# Output of a DFT surrogate (not first-principles results)

At the ML-DFT-r2SCAN level, BaErInO4 (space group P2_1/c) (at 300 K) shows a phonon thermal conductivity of the isotopically pure crystal of 2.8 W/m-K.
At the ML-DFT-r2SCAN level, Sn6SiO8 (space group P63mc) (at 300 K) shows a phonon thermal conductivity of the isotopically pure crystal of 1.9 W/m-K.